Estimates, from a fitted model

Columns: ML-estimated static dielectric constant; ML-estimated T_m [kelvins]; ML-estimated mean atomic volume [Å³]; ML-estimated energy gap [eV]; ML-estimated thermal conductivity [W/mK]
CaCuGd₂O₅ = 19 2143 13.05 2.25 2.38
Na1.92Rh0.04Ce0.04Mg0.97Co0.03Ge2O7 = 7.2 1240 13.47 3.44 2.58
EuSbO₄ = 14 1839 13.02 3.71 6.2
Al₀.₉₅In₀.₀₅N = 9 2505 10.68 5.43 30.4
BeGaSiO₄(OH) = 7.0 1478 9.18 6.77 6.1
Ba₅Bi₃ = 20 1535 43.8 0.16 0.88
La2MgGeO6 = 22 2051 11.80 5.02 4.83
TaBi4FO8 = 80 1345 14.71 2.92 0.84